# Predictions of a model fitted to DFT

| Compound | Space group | System | Method | Remark | Result |
|---|---|---|---|---|---|
| Ti$_6$Ru$_7$Al | #148 | (11-20) facet | ML-DFT-r2SCAN | - | work function 4.10 eV |
| MnSeO4·5H2O | P-1 | - | ML-DFT-HSE06 | - | optical dielectric constant 2.40 |
| junction between Si$_{0.09375}$Ge$_{0.90625}$ and In$_{0.1875}$Ga$_{0.8125}$As$_{0.5}$Sb$_{0.5}$, (001) orientation, at the in-plane lattice constant of In$_{0.125}$Al$_{0.875}$As | - | - | ML-HSE06 + SOC | this method failed a lab check | valence band discontinuity ΔE$_v$ (positive if higher in Si$_{0.09375}$Ge$_{0.90625}$) -0.07 eV |
| Mn$_2$CoNiRhF$_{12}$ | #2 | - | ML-DFT-HSE06 | - | optical dielectric constant 2.93 |
| amorphous SiO2/HfO2 with an oxide layer of 75% C and 25% B | - | - | ML-DFT-r2SCAN | a learned potential made the glass; this method failed a lab check; the HfO2 is largely crystalline | threshold voltage shift -0.520 V |
| non-crystalline Sn$_{41}$Ga$_{39}$Al$_{20}$ (at.%) | - | - | ML-DFT-r2SCAN | a learned potential made the glass | static relative permittivity 22.0 |
| V contact to GaN(10-10) | - | - | ML-r2SCAN with HSE06 band edges | this method failed a lab check | Schottky barrier to the conduction band 0.64 eV |
| LaAgGeTe$_3$ | #11 | - | ML-DFT-r2SCAN | - | static relative permittivity 37.8 |
| ZnTiO3 | R-3 | interstitial Cu | an ML model of the study of a defect (r2SCAN, against HSE06's band edges, with one trapped carrier's self-interaction removed) | further charges may be stable | defect formation energy at mid-gap under the most favorable growth conditions 1.72 eV |
| Sr$_4$HfSiO$_8$ | #65 | - | ML-DFT-r2SCAN | - | mean κ$_{lat}$ at 300 K with no phonon–isotope scattering (r2SCAN phonon BTE) 4.5 W/mK |
| ScVO4 | C2/m | (10-6) surface, from the bulk band edges | ML-DFT-r2SCAN | - | VBM depth below vacuum 7.65 eV |
| PaSc$_2$C$_2$ | #164 | (01-11) facet | ML-DFT-r2SCAN | - | work function 2.85 eV |
| Ca(001) on Zr-terminated SrZrO$_3$(101) (orthorhombic perovskite structure) | - | - | ML-r2SCAN+rVV10 | this method failed a lab check | interfacial cleavage energy 1.33 J m⁻² |
| amorphous Ni59Si41 oxide | - | - | ML-r2SCAN+rVV10 | a learned potential made the glass | mass density 3.74 g/cm^3 |
| Si$_{0.64}$Zr$_{0.36}$O$_{0.396}$N$_{1.07}$ glass | - | - | ML-r2SCAN+rVV10 | a learned potential made the glass | mass density 4.00 g/cm^3 |
| K contact to H-terminated diamond(100) | - | - | ML-r2SCAN with HSE06 band edges | this method failed a lab check | Schottky barrier to the conduction band 3.64 eV |
| 1L-α-In$_2$Se$_3$ (tetrahedral In down)/As(01-12) | - | - | ML-r2SCAN+rVV10 with HSE06 band edges | this method failed a lab check | Schottky barrier to the conduction band 0.53 eV |
| Si0.09375Ge0.90625/Si0.6875Ge0.3125 on Si(001) | - | - | ML-HSE06 + SOC | this method failed a lab check | valence band discontinuity ΔE$_v$ (positive if higher in Si$_{0.09375}$Ge$_{0.90625}$) 0.63 eV |
| Y$_2$Mg$_2$O$_5$ | #11 | (001) facet, from the bulk band edges | ML-DFT-r2SCAN | - | VBM depth below vacuum 5.94 eV |
| ordered ScTe$_{0.25}$S$_{0.75}$ | #65 | - | ML-DFT (LDA) | - | shear modulus 56 GPa |
| 1L-PbI$_2$/ZrSiS | - | - | ML-r2SCAN+rVV10 with HSE06 band edges | this method failed a lab check | Schottky barrier to the conduction band 0.59 eV |
| junction between LaLuO$_3$ and Sr$_{0.5}$Pb$_{0.5}$Hf$_{0.5}$Ti$_{0.5}$O$_3$, (001) orientation, at the in-plane lattice constant of KNbO$_3$ | - | - | an ML model of a dielectric-dependent hybrid + SOC | this method failed a lab check | valence band discontinuity ΔE$_v$ (positive if higher in LaLuO$_3$) -0.38 eV |
| Ca4PI5 | C2/m | - | ML-DD-RSH-CAM with spin-orbit coupling | - | estimated E$_{gap}$ 3.57 eV |
| B2 HoMg(100)/cubic AlAs(100) interface, fit 3 | - | - | ML-r2SCAN+rVV10 with HSE06 band edges | this method failed a lab check; 4f levels left out | Schottky barrier to the conduction band 0.70 eV |